Machine-learning estimates for known or invented materials (not first-principles results).

ML-r2SCAN run on LaThSi2 (space group C2/c), (22-1) surface finished: electron work function = 3.1 eV